Calculated results with some random noise added

compound  space group  case  functional  remark  result
wurtzite GaN  -  B_Ga substitution paired with Li replacing a Ga atom  approximate HSE06  the host may rearrange around B_Ga–Li_Ga(+2)  energy released by the reaction B_Ga(+1) + Li_Ga(+1) → B_Ga–Li_Ga(+2) 0.79 eV
monoclinic HfO2  P21/c  Ca on the Hf site beside C on the O site  approximate HSE06  the host may rearrange around C_O–Ca_Hf(+4); the host may rearrange around C_O(+6); C_O(+6) may not be converged  pair binding energy (C_O(+6) + Ca_Hf(-2) → C_O–Ca_Hf(+4)) 3.16 eV
MgO  Fm-3m  single Sc atom replacing Mg immediately neighbouring B on the Mg sublattice  approximate HSE06  -  binding energy (positive if they attract) (B_Mg(0) + Sc_Mg(+1) → B_Mg–Sc_Mg(+1)) 0.51 eV
2H-MoS2  P63/mmc  N at a S site paired with Re replacing a Mo atom  approximate HSE06  the donor level of Re_Mo is probably too deep  energy released by the reaction N_S(-1) + Re_Mo(+1) → N_S–Re_Mo(0) 0.56 eV
bixbyite Y2O3  -  Al on Y's site next to Hf on Y's site  approximate HSE06  -  reaction energy gain for Al_Y(0) + Hf_Y(+1) → Al_Y–Hf_Y(+1) -0.33 eV
α-Al2O3  -  complex of C in place of one O atom and a C atom occupying an O site  approximate HSE06  C_O–C_O(+8) may not be converged; the host may rearrange around C_O–C_O(+8); C_O(+4) may not be converged; a level of C_O–C_O may be missing  charge-conserving binding energy for C_O(+4) + C_O(+4) → C_O–C_O(+8) -1.69 eV
cubic BN  -  Be on B's site next to O on N's site  approximate HSE06  -  binding energy of the complex formed via Be_B(-1) + O_N(+1) → Be_B–O_N(0) 1.42 eV
zinc-blende GaAs  F-43m  empty As lattice site next to substitutional Sn on the Ga site  approximate HSE06  Sn_Ga–v_As(-1) can rearrange into a lower defect; Sn_Ga–v_As can rearrange into a lower defect; v_As can rearrange into a lower defect  binding energy when E_F lies at the conduction band's bottom 1.52 eV
rutile SnO2  P42/mnm  substitutional Sb on the Sn sublattice next to the Sn vacancy  approximate HSE06  Sb_Sn–v_Sn can rearrange into a lower defect; v_Sn(-4) may not be converged; v_Sn can rearrange into a lower defect  binding energy of the -3 complex 2.33 eV
diamond cubic Si  Fd-3m  substitutional B on the Si sublattice paired with a Fe atom at an interstitial site  approximate HSE06  -  Fermi-level-dependent binding energy at the valence band's top 0.77 eV
β-Ga2O3  -  O interstitial beside Al at a Ga site  approximate HSE06  the host may rearrange around Al_Ga–O_i(+2)  binding energy of the pair in charge state +2 0.21 eV
β-Si3N4  -  1NN complex of a single P atom replacing Si with Si occupying one N site  approximate HSE06  P_Si–Si_N(-1) can rearrange into a lower defect; P_Si–Si_N can rearrange into a lower defect  binding energy for E_F pinned at mid-gap 2.29 eV